# Estimates from a network trained on simulations

| formula | space group | functional | estimated E_onset − E_g [eV] |
|---|---|---|---|
| Bi3InSe6 | P21/m | ML-r²SCAN+rVV10 shifted to the HSE06 gap | 0.32 |
| RbGaHP3O10 | #36 | ML-r²SCAN shifted to the HSE06 gap | 0.85 |
| SrZnGa2S5 | #19 | ML-r²SCAN+rVV10 shifted to the HSE06 gap | 0.13 |
| Bi3MnNb12O36 | #1 | ML-r²SCAN shifted to the HSE06 gap | 0.59 |
| Mn5Zn5Cl12F8 | #140 | ML-r²SCAN+U+rVV10 shifted to the HSE06 gap | 0.88 |
| K3FeH7 | Fmm2 | ML-r²SCAN shifted to the HSE06 gap | 0.39 |
| (O10H10N2Br)(PF6) | C2/m | ML-r²SCAN+rVV10 shifted to the HSE06 gap | 0.14 |
| Gd3YO6 | #36 | ML-r²SCAN+U shifted to the HSE06 gap | 0.27 |